Formula, Space group, Method, Remark, Result
RuSbTe, P2₁, ML-DFT-r2SCAN, -, electronic permittivity by r2SCAN 20.2
amorphous SiO₂/HfO₂ gate stack with 75% W–25% Sn oxide dipole layer, -, ML-DFT-r2SCAN, a learned potential made the glass; this method failed a lab check; the HfO2 is largely crystalline, threshold shift -0.245 V
"melt-quenched amorphous Si-Te (46 at.% Te, balance Si)", -, ML-r²SCAN with HSE06's shift, a learned potential made the glass; this method failed a lab check, predicted Tauc gap 1.10 eV
ordered Ba₀.₅Ca₁.₅Tl₂O₅, P-6m2, ML-DFT-r2SCAN, -, hole mass 1.88 m_e
Cs16PaTa8Sb7O48, P21/m, ML-DFT-HSE06, -, static permittivity 17.0
RuAl (110) in contact with wurtzite-structured AlN (10−10), -, ML-r²SCAN+rVV10 with HSE06 band edges, -, electron barrier 3.08 eV
Pnnm FeP2(101) on Pm-3m RbCaF3(100), -, ML-r²SCAN+rVV10, this method failed a lab check, work of separation 0.55 J/m²
BaMnBr₄, I4₁/amd, ML-r²SCAN+U+rVV10, -, mean electron mass 1.61 m_e
calcium metaborate (CaB₂O₄), Pccn, ML-DFT-r2SCAN, -, hole mass 3.6 m_e
amorphous Al75Nb25 oxide, -, ML-DFT-r2SCAN, a learned potential made the glass, static dielectric constant 12.1
K₃ScIn₂O₆, C2/m, ML-DFT-r2SCAN, -, electronic permittivity 3.59
BaTb₂Ir₆, P-3m1, ML-DFT-r2SCAN, -, shear modulus 51 GPa